Y6(NH2)2As5 in C2/m, (010) surface / ML-DFT-r2SCAN / workfunction 3.0 eV